Within ML-DFT-HSE06, In2SiSeS2 (space group C2/m) is found to have an estimated Eg of 1.41 eV. Within an ML model of an optimally tuned hybrid with spin-orbit coupling, Ba9AlCuW5N16 (space group Pnma) is found to have an estimated Eg of 2.14 eV. Within ML-DFT-HSE06, NaGaZrSn2As2O13 (space group P21) is found to have an estimated Eg of 3.78 eV. ONiF5 (space group C2/c) was studied in ML-DFT-HSE06, where its estimated Eg equals 1.96 eV. CrAg2O2F7 (space group P21/c) was studied in ML-GW (G0W0 from r2SCAN), where its estimated Eg equals 1.82 eV. Within ML-DFT-HSE06, PaMnO3 (space group P-1) is found to have an estimated Eg of 1.51 eV. Within ML-DFT-HSE06, Na2LiBr3 (sodium lithium bromide) (space group Immm) is found to have an estimated Eg of 5.66 eV. Within ML-HSE06+D3, RbCaMgBiTe (space group Pnma) is found to have an estimated Eg of 1.50 eV.